These calculated values have been blurred a little, so none is exact

## monoclinic HfO2 in P21/c, Lu on Hf's site next to Ta on Hf's site
approximate hybrid DFT (HSE06) results
(2-/1-) CTL above the VBM: 4.94 eV

## beta-Ga2O3, V_Ga–H_i
approximate hybrid DFT (HSE06) results
remark: v_Ga–H_i(+2) can rearrange into a lower defect; the host may rearrange around v_Ga–H_i(+2); v_Ga–H_i can rearrange into a lower defect; v_Ga(+2) can rearrange into a lower defect; the host may rearrange around v_Ga(+2); v_Ga can rearrange into a lower defect
binding energy (> 0 is attractive) for Fermi level at the host's own trapped hole's level: 0.91 eV

## 4H-SiC, Be_Si–Ga_Si
approximate hybrid DFT (HSE06) results
binding energy (> 0 is attractive) for neutral defects: 0.21 eV

## wurtzite GaN in P6_3mc, no. 186, S_N–Sc_Ga
approximate hybrid DFT (HSE06) results
binding energy (> 0 is attractive) for Fermi energy at mid-gap: 0.03 eV

## alpha-Al2O3 in R-3c, no. 167, V_O–V_O
approximate hybrid DFT (HSE06) results
binding energy (> 0 is attractive) for V_O′′ + V_O^× -> (V_O–V_O)′′: 1.61 eV